Surrogate-model predictions

With ML-predicted r2SCAN+rVV10, we obtain for a hexagonal Co(0001)/rhombohedral AgScO2(0001) junction (remark: this method failed a lab check: work of separation) a work of separation W_sep of 1.81 J/m2.

Calculations on an orthorhombic ZrSi(001)/hexagonal ScB2(11-20) junction with ML-predicted r2SCAN+rVV10 yield a work of separation W_sep of 3.21 J/m2.

Calculations on P63/mmc Pm(0001) on Fd-3m LaRu2(111) with ML-predicted r2SCAN+rVV10 yield a work of separation W_sep of 2.48 J/m2.

Calculations on Pm-3m Cu3Au(111) on Pnma SrCO3(001) with ML-predicted r2SCAN+rVV10 (remark: this method failed a lab check: work of separation) yield a work of separation W_sep of 0.44 J/m2.